Surrogate-model predictions

compound  theory  remark  work of separation [J m-2]
P63/mmc Sm(0001) on C2/c SrAl4O7(100)  ML-estimated r2SCAN+rVV10  this method failed a lab check: work of separation  1.3
hexagonal Nb2AlC(0001) on top of cubic SiC2N4(111)  ML-estimated r2SCAN+rVV10  this method failed a lab check: work of separation  2.3
Pbcn Mo2C(101) on R-3m RbHoS2(0001)  ML-estimated r2SCAN+rVV10  this method failed a lab check: work of separation  0.5
tetragonal Ba2Nb5O9(001) on top of monoclinic Al2O3(100)  ML-estimated r2SCAN+rVV10  this method failed a lab check: work of separation  1.5
orthorhombic MgTi2O5(110) on top of orthorhombic Si2N2O(110)  ML-estimated r2SCAN+rVV10  -  2.1
hexagonal C(0001) on top of cubic Li2Se(111)  ML-estimated r2SCAN+rVV10  this method failed a lab check: work of separation  0.3
P63/mmc Mg(10-10) on P42/mnm MgH2(101)  ML-estimated r2SCAN+rVV10  this method failed a lab check: work of separation  0.7
P63/mmc Hf(0001) on I-42d CdSiAs2(110)  ML-estimated r2SCAN+rVV10  this method failed a lab check: work of separation  2.7
hexagonal MnSb(10-10) on top of hexagonal Be(10-11)  ML-estimated r2SCAN+rVV10  -  2
tetragonal NbPd3(112) on top of rhombohedral Al4C3(0001)  ML-estimated r2SCAN+rVV10  this method failed a lab check: work of separation  2
tetragonal TaAs(101) on top of rhombohedral Bi2Se3(0001)  ML-estimated r2SCAN+rVV10  this method failed a lab check: work of separation  1.1
cubic SrN2O6(100) on top of cubic MgSe(100)  ML-estimated r2SCAN+rVV10  -  0.4
cubic VIr3(110) on top of cubic Rh2P(100)  ML-estimated r2SCAN+rVV10  -  5.2
Al(001) coating on BaWO4(101) (scheelite type)  ML-estimated r2SCAN+rVV10  this method failed a lab check: a work of adhesion's change between two substrates  0.6
CuAu(101) on MoN(0001) (δ-MoN structure)  ML-estimated r2SCAN+rVV10  this method has passed no lab check, and failed one on pairs that react  2.1
hexagonal Ru(0001) on top of rhombohedral CaSnF6(01-12)  ML-estimated r2SCAN+rVV10  this method failed a lab check: work of separation  0.6